Machine-learning estimates, not calculations

P4mm PbTiO3(100) on Fm-3m BaS(100) was studied in surrogate r2SCAN+rVV10, where its work of interfacial separation equals 0.8 J m-2.
Within surrogate r2SCAN+rVV10, a CuZn(110) coating on Ta-terminated Ta2N(0001) (ε-Fe2N type) (remark: this method has passed no lab check, and failed one on pairs that react) is found to have a work of separation (WoS) of 4.18 J m-2.
a film of Cu2SnTe3(101) (Imm2) on TbMg(100) (Pm-3m) was studied in surrogate r2SCAN+rVV10, where its work of interfacial separation equals 2.25 J m-2.
P63/mmc Zn(0001) on C2 Ni5Ge3(100) was studied in surrogate r2SCAN+rVV10, where its work of interfacial separation equals 2.58 J m-2.
Within surrogate r2SCAN+rVV10, a film of Lu(0001) (P63/mmc) on CuSe2(001) (Pnnm) is found to have a work of interfacial separation of 4.2 J m-2.
Within surrogate r2SCAN+rVV10, a film of GaAs(111)B (F-43m) on TlInSe2(100) (I4/mcm) is found to have a work of interfacial separation of 0.44 J m-2.
Within surrogate r2SCAN+rVV10, a film of TaRuSb(100) (F-43m) on Sr2ZnN2(001) (I4/mmm) is found to have a work of interfacial separation of 1.33 J m-2.
a film of K3Bi(10-11) (P63/mmc) on Tl2O(0001) (R-3m) was studied in surrogate r2SCAN+rVV10, where its work of interfacial separation equals 0.43 J m-2.
C2/m Ni3Sn4(001) on P212121 KAs(001) was studied in surrogate r2SCAN+rVV10 (remark: this method failed a lab check: work of separation), where its work of interfacial separation equals 0.62 J m-2.
a film of Pt2Te3(0001) (R-3m) on ScPd3(100) (Pm-3m) was studied in surrogate r2SCAN+rVV10, where its work of interfacial separation equals 1.8 J m-2.
a film of AcOBr(001) (P4/nmm) on SnO2(100) (P42/mnm) was studied in surrogate r2SCAN+rVV10, where its work of interfacial separation equals 0.42 J m-2.
a film of MgTe2(110) (Pa-3) on CaO(100) (Fm-3m) was studied in surrogate r2SCAN+rVV10, where its work of interfacial separation equals 0.42 J m-2.
Im-3m Ta(100) on Pnma Ca2Si(100) was studied in surrogate r2SCAN+rVV10 (remark: this method failed a lab check: work of separation), where its work of interfacial separation equals 1.81 J m-2.
a film of MoSi2(101) (I4/mmm) on Ta2Si(112) (I4/mcm) was studied in surrogate r2SCAN+rVV10, where its work of interfacial separation equals 4.11 J m-2.
Within surrogate r2SCAN+rVV10, Pmc21 InGaN2(010) [wurtzite (10-10)] on I-42d SiO2(001) is found to have a work of interfacial separation of 1.66 J m-2.
Within surrogate r2SCAN+rVV10, a film of Hf(0001) (P63/mmc) on YNi2(110) (Fd-3m) is found to have a work of interfacial separation of 4.03 J m-2.
I41md NbAs(001) on I4/mmm Ca4As2O(001) was studied in surrogate r2SCAN+rVV10 (remark: this method failed a lab check: work of separation), where its work of interfacial separation equals 1.7 J m-2.
a film of Mg(10-11) (P63/mmc) on Ni5Ge3(110) (C2) was studied in surrogate r2SCAN+rVV10, where its work of interfacial separation equals 2.42 J m-2.
Within surrogate r2SCAN+rVV10, a film of Cu3Ge(100) (Pmmn) on SrAgP(0001) (P63/mmc) (remark: this method failed a lab check: work of separation) is found to have a work of interfacial separation of 1.06 J m-2.
a film of Hf5Ge3(10-10) (P63/mcm) on Sb2Se3(101) (Pnma) was studied in surrogate r2SCAN+rVV10 (remark: this method failed a lab check: work of separation), where its work of interfacial separation equals 2.66 J m-2.
Within surrogate r2SCAN+rVV10, a film of ZrIr3(110) (Pm-3m) on MgNb2O6(100) (Pbcn) (remark: this method failed a lab check: work of separation) is found to have a work of interfacial separation of 1.86 J m-2.
Within surrogate r2SCAN+rVV10, a film of Co(10-10) (P63/mmc) on Ca3BiN(100) (Pm-3m) (remark: this method failed a lab check: work of separation) is found to have a work of interfacial separation of 1.81 J m-2.
Within surrogate r2SCAN+rVV10, a film of Ru(0001) (P63/mmc) on KNdS2(10-14) (R-3m) (remark: this method failed a lab check: work of separation) is found to have a work of interfacial separation of 1.51 J m-2.
a film of Mo5Si3(100) (I4/mcm) on BaNbO3(110) (Pm-3m) was studied in surrogate r2SCAN+rVV10, where its work of interfacial separation equals 1.92 J m-2.
a film of GaSe(0001) (P-6m2) on RbHgF3(100) (Pm-3m) was studied in surrogate r2SCAN+rVV10, where its work of interfacial separation equals 0.38 J m-2.
Within surrogate r2SCAN+rVV10, I4/mmm CaO2(001) on P312 SrGeTeO6(11-20) is found to have a work of interfacial separation of 0.73 J m-2.
a film of NbSi2(10-10) (P6222) on NiB(111) (Cmcm) was studied in surrogate r2SCAN+rVV10, where its work of interfacial separation equals 3.33 J m-2.
Within surrogate r2SCAN+rVV10, a film of NbPd3(101) (I4/mmm) on Ba2PCl(0001) (R-3m) (remark: this method failed a lab check: work of separation) is found to have a work of interfacial separation of 0.98 J m-2.
P63/mmc Ti2AlN(0001) on Pbcn CaNb2O6(100) was studied in surrogate r2SCAN+rVV10 (remark: this method failed a lab check: work of separation), where its work of interfacial separation equals 0.48 J m-2.
Within surrogate r2SCAN+rVV10, a film of TiSe2(0001) (P-3m1) on RbLaO2(0001) (R-3m) (remark: this method failed a lab check: work of separation) is found to have a work of interfacial separation of 0.41 J m-2.
AgMg(110) on TaN-ended Ta2N(11−21) (ε-Fe2N structure) was studied in surrogate r2SCAN+rVV10 (remark: this method has passed no lab check, and failed one on pairs that react), where its work of separation (WoS) equals 2.31 J m-2.
a Sr(111) coating on TaN(10−10) (tungsten carbide structure) was studied in surrogate r2SCAN+rVV10 (remark: this method has passed no lab check, and failed one on pairs that react), where its work of separation (WoS) equals 2.02 J m-2.